the Ba-In-Ga-Ir compound Ba3InGaIr (space group Cmmm, #65) was studied in ML-r2SCAN, where its ε2 at 2 eV excluding the intraband (Drude) term equals 13.1.
Within ML-r2SCAN, the Ti-Nb-Ga compound TiNb2Ga2 (space group C2/m, #12) is found to have a longitudinal speed of sound of 5.83 km s⁻¹.